Estimates, from a fitted model

# ML-estimated band-gap energy [eV]
W0.9Si0.1Mo3S8 is 2.0
Bi₁.₉₂Sb₀.₀₈Se₀.₉₈N₀.₇₄Te₁.₂₂ [R3̄m] is 0.15
AlCsS₂ is 4.7
Zn₄Pr₉CsSe₁₈ is 2.0
Nd₆TeO₁₂ [R3̄] is 4.1
K2TmBrO5 is 4.4
Ca₃Ti₂Zr₃O₁₂ is 3.5
Ta₆.₆Sb₄.₄Cu₅O₃₀ is 2.1
In₂Ba₆GeSe₁₁ is 2.1
KIn₀.₇Ga₀.₃O₂ [I4̄2d] is 3.5
YbIn₃S₆ is 1.3
SnCdSb₂ is 0.09
AlZnGeC₃ is 2.4
CdCs₂Ge₂S₆ is 3.0
FeAsSe3 is 0.78
PbHg₃Rb₂S₂Cl₈ is 3.0
Sn₀.₆₆Ca₀.₃₄S is 1.3
BaSOF2 [P21/c] is 4.5
BVO₄ [P3₁21] is 2.8
CaBa₂Si₂O₇ [P4̄2₁m] is 6.6
C₃O₆P₄Br₆ [P2₁/c] is 4.1
V₀.₉₄Zn₂BiP₀.₀₆O₆ is 2.5
ZrGa2CoW2S12 is 1.3
Mg8MnAs4O4 is 1.8